Machine-learning estimates, not calculations

Calculations on the Na_Zn-Ti_Zn complex in wurtzite ZnO with surrogate HSE06 yield a neutral binding energy of 3.4 eV.